Calculated results with some random noise added

Crystal  Space group  Case  Method  Remark  Result
baddeleyite-type HfO2  -  Ti_Hf-C_O pair  approximate HSE06  -  binding energy (positive if they attract) (C_O(-2) + Ti_Hf(0) → C_O–Ti_Hf(-2)) 1.02 eV
quartz (SiO2)  P3_221  Cu_i-Al_Si pair  approximate HSE06  the host may rearrange around Al_Si–Cu_i(-2); the host may rearrange around Cu_i(-1)  binding energy (positive if they attract) (Al_Si(-1) + Cu_i(-1) → Al_Si–Cu_i(-2)) -0.3 eV
AlN  -  Ti_Al-Si_Al pair  approximate HSE06  -  binding energy (positive if they attract) (Si_Al(+1) + Ti_Al(+1) → Si_Al–Ti_Al(+2)) -0.79 eV
monoclinic ZrO2  P2_1/c  F_i-Y_Zr pair  approximate HSE06  Y_Zr–F_i(0) can rearrange into a lower defect; the host may rearrange around Y_Zr–F_i(0); Y_Zr–F_i can rearrange into a lower defect; the host may rearrange around F_i(0); F_i can rearrange into a lower defect  binding energy (positive if they attract) (between neutral defects) 2.48 eV